Learned estimates of DFT results for possibly hypothetical materials (not simulated directly)

Formula & Functional & Remark & n-type Schottky barrier [eV] \\
\hline
1L-PdS$_2$/Co(10$\bar{1}$0) & ML-r2SCAN+rVV10 with HSE06 band edges & this method failed a lab check & 0.9 \\
1L-ZrS$_2$/Au(110) & ML-r2SCAN+rVV10 with HSE06 band edges & this method failed a lab check & 0.3 \\
1L-phosphorene/NiAl(110) & ML-r2SCAN+rVV10 with HSE06 band edges & this method failed a lab check & 0.5 \\
1L-WSi$_2$N$_4$/Rh(100) & ML-r2SCAN+rVV10 with HSE06 band edges & this method failed a lab check & 1.0 \\
1L-PtS$_2$/NbN(100) & ML-r2SCAN+rVV10 with HSE06 band edges & this method failed a lab check & 0.9 \\
1L-SnO/ZrC(100) & ML-r2SCAN+rVV10 with HSE06 band edges & this method failed a lab check & 1.8 \\
1L-phosphorene/Re(0001) & ML-r2SCAN+rVV10 with HSE06 band edges & this method failed a lab check & 0.5 \\
1L-ZrNCl/PdBi$_2$ & ML-r2SCAN+rVV10 with HSE06 band edges & this method failed a lab check & 0.1 \\
1L-SnO/NiTe$_2$ & ML-r2SCAN+rVV10 with HSE06 band edges & this method failed a lab check & 2.1 \\
1L-ZrSe$_2$/VSe$_2$ & ML-r2SCAN+rVV10 with HSE06 band edges & this method failed a lab check & 0.4 \\
monolayer SnSe2 on Pb(100) & ML-r2SCAN+rVV10 with HSE06 band edges & this method failed a lab check & 0.1 \\
monolayer MoSSe (S side down) on Sc(10-10) & ML-r2SCAN+rVV10 with HSE06 band edges & this method failed a lab check & 0.9 \\